crystal; space group; system; theory; remark; result
Ti (0001) on rutile-structured TiO2 (110); -; -; ML-r²SCAN+rVV10 with HSE06 band edges; -; electron barrier 0.26 eV
ZnHoSiSbO7; C2/c, No. 15; -; ML-r2SCAN; -; mean lattice thermal conductivity with one isotope of each element at 300 K by the Boltzmann equation in r2SCAN 4.0 W/(m K)
Ca4BiNSe; Cmcm; neutral N vacancy, N-rich; ML-r2SCAN; -; formation energy 3.30 eV
amorphous Mg41Al40Si19 oxide; -; -; ML-r2SCAN; a learned potential made the glass; predicted gap with tail states 3.97 eV
interface of Pb0.5Ca0.5HfO3 with KTaO3, coherently strained to (001)-oriented Ca0.5Pb0.5HfO3; -; -; an ML model of a dielectric-dependent hybrid + SOC; this method failed a lab check; hole barrier from the first layer into the second 0.96 eV
TiY2O5; Pnma, No. 62; H interstitial defect (H_i), in the growth regime where the defect forms most readily; ML-r²SCAN with HSE06 band edges; further charges may be stable; formation energy with Fermi level in mid gap 0.64 eV
amorphous SiO2/HfO2 interface modified by an oxide layer of 75 at.% Mo and 25 at.% Dy on a cation basis; -; -; ML-r2SCAN; "a learned potential made the glass; this method failed a lab check; the HfO2 is largely crystalline"; threshold shift -0.240 V
Sr (111) on NbSi2 (0001); -; -; ML-r²SCAN+rVV10; this method failed a lab check; work of separation 1.78 J/m²
ZnBAsSe; R3m; As vacancy, in the growth that favours it most; ML-r²SCAN with HSE06 band edges; further charges may be stable; formation energy with Fermi level in mid gap 3.15 eV
amorphous aluminum silicon yttrium titanium oxide (Al0.41Si0.27Y0.21Ti0.11O1.69); -; -; ML-r2SCAN; a learned potential made the glass; formation energy -3.23 eV/atom
Al5V4; C2/m, No. 12; -; ML-r2SCAN; -; plasma frequency 2.07 eV
MgGeN2 (100) (Pna21) covered by PrPt2 (110) (Fd-3m); -; -; ML-r²SCAN+rVV10 with HSE06 band edges; "this method failed a lab check; 4f levels left out"; electron barrier 2.01 eV
ZnBeTe2; I-42d; at 300 K; ML-r2SCAN; -; isotopically pure lattice thermal conductivity 18.1 W/(m K)
interface of Ga0.5In0.5P with In0.3125Al0.6875As0.25P0.75, coherently strained to (001)-oriented AlAs0.6875P0.3125; -; -; ML-HSE06 + SOC; this method failed a lab check; electron barrier from the first layer into the second -0.13 eV
ordered La2ScSe0.75S2.25; I4mm, No. 107; -; ML-r2SCAN; -; plasma frequency 3.49 eV
ZrPd2P2; P-3m1; -; ML-r2SCAN; -; shear modulus 41.4 GPa